Neural-network predictions for materials that may not exist

compound	symmetry	system	functional	result
Au3SrSi	P4/nmm	-	ML-r²SCAN	absorption of a small sphere in water (400 to 700 nm) 24.5 μm²/μm³
MgCa2As2	R-3m	-	ML-r²SCAN+rVV10	volume 24.9 Å³/atom
Fe2CuO6	P-31m	-	ML-r²SCAN+U+rVV10	spin polarisation of current 79 %
Ca10VO24P5Br2	Pm	-	ML-r²SCAN	estimated least direct gap slope with log volume -1.43 eV
TiVGa2	Pmmm	-	ML-r²SCAN	resistivity times mean free path along worst axis 22.5 ×10⁻¹⁶ Ω m²
Sr2PtAu	Amm2	-	ML-r²SCAN	formation energy with spin-orbit coupling -0.82 eV/atom
Rh3Pd4Sn3Yb4La2	P4/mmm	-	ML-r²SCAN	cohesive energy 4.55 eV/atom
Rh3PtPdCu3	P-3m1	-	ML-r²SCAN	absorption of a small sphere in water (400 to 700 nm) 13.0 μm²/μm³
Ge2S	P-3m1	-	ML-r²SCAN	net moment 0.000 μB/atom
La5Si2P2	Cmce	-	ML-r²SCAN+rVV10	unscreened plasma energy of free electrons 1.95 eV
Ag2K4TeO6	P2_1/c	-	ML-r²SCAN	electron Frohlich coupling 2.74
Ba3SmSb3	P63/m	-	ML-r²SCAN+rVV10	electron mass (along c) 0.30 m_e
PtK2S2	P-3m1	-	ML-r²SCAN	highest phonon frequency 350 cm-1
Ag2GeSe2O	Cmc2_1	-	ML-HSE	refractive index 2.51
CuCs2BrCl6	I4/mmm	-	ML-r²SCAN+rVV10	distance to the next valence band 0.031 eV
Al2SeO6	Pnnm	(001) surface, from the bulk band edges	ML-HSE	electron affinity 4.72 eV